Machine-learning estimates, not calculations

With ML-predicted HSE06, we obtain for the first-neighbour pair formed by Re occupying one Hf site and O at an interstitial site in monoclinic HfO2 (remark: shallow levels aren't counted) a +1/0 level relative to the VBM of 2.31 eV.